Neural-network predictions for real and hypothetical materials (not calculations):

Formula; Theory; Remark; Electron barrier [eV]
P6222 NbGe2(0001) on P21 HfZrO4(10-2) [ferroelectric hafnia (210)]; ML-r²SCAN+rVV10 with HSE06 band edges; this method failed a lab check; 1.94
Pm-3m FeRh(100) on C2/c YNbO4(010); ML-r²SCAN+rVV10 with HSE06 band edges; this method failed a lab check; 0.75
CaTi2O4(001)/Sr2GeSe4(100) Schottky contact, coincidence cell 2; ML-r²SCAN+rVV10 with HSE06 band edges; this method failed a lab check; 0.37
TiAlN2(001) [rock salt (100)]/BaHfN2(001) Schottky contact; ML-r²SCAN+rVV10 with HSE06 band edges; this method failed a lab check; -0.05
Al(110)/BaCu4S3(010) Schottky contact; ML-r²SCAN+rVV10 with HSE06 band edges; this method failed a lab check; -0.03
LaRu2(100)/ThOTe(001) Schottky contact; ML-r²SCAN+rVV10 with HSE06 band edges; this method failed a lab check; -0.17
TaO2(100)/BaF2(110) Schottky contact; ML-r²SCAN+rVV10 with HSE06 band edges; this method failed a lab check; 2.24
Fm-3m TbAs(100) on P-4m2 AlInAs2(001) [zincblende (100)]; ML-r²SCAN+rVV10 with HSE06 band edges; "this method failed a lab check; 4f levels left out"; 1.15
Pm-3m SrTl(100) on F-43m ZnS(110), fit 2; ML-r²SCAN+rVV10 with HSE06 band edges; this method failed a lab check; 1.08
YGe3(010)/Na2S5(011) Schottky contact; ML-r²SCAN+rVV10 with HSE06 band edges; this method failed a lab check; 1.40
P213 PtAl(100) on Fm-3m BaSe(100); ML-r²SCAN+rVV10 with HSE06 band edges; this method failed a lab check; 0.85
LaSn3(111)/Ca2Si(100) Schottky contact; ML-r²SCAN+rVV10 with HSE06 band edges; this method failed a lab check; 0.41
Nb(110)/CuAlTe2(001) Schottky contact; ML-r²SCAN+rVV10 with HSE06 band edges; this method failed a lab check; 1.62
hexagonal C(0001)/Rb2S5(001) Schottky contact; ML-r²SCAN+rVV10 with HSE06 band edges; this method failed a lab check; 1.89
TaB2(10-11)/BAsO4(100) Schottky contact; ML-r²SCAN+rVV10 with HSE06 band edges; this method failed a lab check; 1.24
Cu(110)/trigonal La2O3(0001) Schottky contact; ML-r²SCAN+rVV10 with HSE06 band edges; this method failed a lab check; 1.95
WTe2(001)/BAs(110) Schottky contact; ML-r²SCAN+rVV10 with HSE06 band edges; this method failed a lab check; 1.08
Ti5Te4(100)/CuAlTe2(001) Schottky contact; ML-r²SCAN+rVV10 with HSE06 band edges; this method failed a lab check; 1.17
Nb(110)/HfGeO4(103) Schottky contact; ML-r²SCAN+rVV10 with HSE06 band edges; this method failed a lab check; 1.96
BaAg5(11-21)/NiO(100) Schottky contact; ML-r²SCAN+rVV10 with HSE06 band edges; this method failed a lab check; 2.39
Dy(0001)/ZnCl2(110) Schottky contact, coincidence cell 3; ML-r²SCAN+rVV10 with HSE06 band edges; "this method failed a lab check; 4f levels left out"; 0.92
PdCoO2(0001)/SrF2(111) Schottky contact, coincidence cell 2; ML-r²SCAN+rVV10 with HSE06 band edges; this method failed a lab check; 2.79
Pd(110)/VS4(010) Schottky contact; ML-r²SCAN+rVV10 with HSE06 band edges; this method failed a lab check; 1.07
P63/mmc Ta4AlC3(0001) on Fm-3m K2O(111); ML-r²SCAN+rVV10 with HSE06 band edges; this method failed a lab check; 2.52
Pt(111)/TiO2(112) (I4_1/amd) Schottky contact; ML-r²SCAN+rVV10 with HSE06 band edges; this method failed a lab check; 0.57
NiTe2(0001)/RbAu(110) Schottky contact; ML-r²SCAN+rVV10 with HSE06 band edges; this method failed a lab check; 0.30
NbGa3(112)/SrCaSi(001) Schottky contact; ML-r²SCAN+rVV10 with HSE06 band edges; this method failed a lab check; 0.43
Fm-3m Ni(100) on P-3m1 La2O3(0001), fit 3; ML-r²SCAN+rVV10 with HSE06 band edges; this method failed a lab check; 1.91
Au(111)/KErS2(0001) Schottky contact; ML-r²SCAN+rVV10 with HSE06 band edges; "this method failed a lab check; 4f levels left out"; 3.00
Ir(100)/Li3Sb(110) Schottky contact; ML-r²SCAN+rVV10 with HSE06 band edges; this method failed a lab check; 0.46
NiTe2(0001)/BaCu4S3(021) Schottky contact; ML-r²SCAN+rVV10 with HSE06 band edges; this method failed a lab check; 0.32
ScPt3(110)/AlAs(110) Schottky contact; ML-r²SCAN+rVV10 with HSE06 band edges; this method failed a lab check; 1.01